Q: What does ML-r2SCAN+rVV10 give for AuPTe (Pca2₁)?
A: The estimated slope of Eg versus the natural logarithm of volume is 4.45 eV.

Q: What does ML-r2SCAN+U give for Sn₃La₄O₁₀ (I4/mmm) (remark: probably metallic, and in good metals electrons carry most of the heat)?
A: The κ_min is 0.95 W/(m K).

Task: estimate the ML-r2SCAN+SOC result for Ba₃Sb₂S₇ (Pmm2).
Answer: conduction-band spin splitting Δc 1.1 meV

Task: estimate the ML-DFT (r2SCAN) result for Au₃Ti₃LaBa₂O₆ (P6₃/mmc).
Answer: Young's modulus 119 GPa

Task: estimate the ML-r2SCAN shifted to the HSE06 gap result for CuCsS₂ (Cmcm).
Answer: zero-frequency electronic birefringence Δn(0) 0.87

Task: estimate the ML-DFT (r2SCAN) result for CrNdN₃ (P6₃/mmc).
Answer: imaginary part of the dielectric constant due to interband transitions at 0.75 eV 15.2

Q: What does ML-DFT (r2SCAN) give for GaInDy₆S₁₂ (P3m1) (at 300 K)?
A: The median lifetime of the phonons responsible for heat conduction is 18.7 ps.

Task: estimate the ML-DFT (r2SCAN) result for In₂Au₄ScLa (R3̄m).
Answer: ρλ product along the least favorable axis 17.7 ×10⁻¹⁶ Ω m²

Q: What does ML-DFT (r2SCAN) give for La6Hf3Ti3Pt3O25 (Cmc21)?
A: The binding energy per atom relative to free atoms (SOC included) is 6.73 eV atom⁻¹.

Q: What does ML-r2SCAN+U give for NiMgCuO₄ (Imma)?
A: The mean atomic volume is 10.07 Å³ per atom.

Task: estimate the ML-DFT (r2SCAN) result for AlMnMgS₄ (Fm3̄m).
Answer: product of electrical resistivity ρ and carrier mean free path λ 49.3 ×10⁻¹⁶ Ω m²

Q: What does ML-DFT (r2SCAN) give for BaClF (P4/nmm) (at 300 K)?
A: The CV is 1.67 MJ/(m³ K).

Task: estimate the ML-r2SCAN+U shifted to the HSE06 gap result for CaMn2O4 (I41/amd).
Answer: ideal PCE at 0.5 μm absorber thickness (direct transitions only) 1.1 %

Task: estimate the ML-r2SCAN+U+rVV10 shifted to the HSE06 gap result for Fe₂TlLiBr₈ (C2/m).
Answer: estimated absorption edge offset above Eg 0.087 eV

Q: What does ML-DFT (r2SCAN) give for Mn₁₂Cu₅Sc₂ (R3̄m)?
A: The product of electrical resistivity ρ and carrier mean free path λ is 35.6 ×10⁻¹⁶ Ω m².

Task: estimate the ML-DFT (r2SCAN) result for AlRuCoMn (F4̄3m).
Answer: stiffness coefficient c12 133 GPa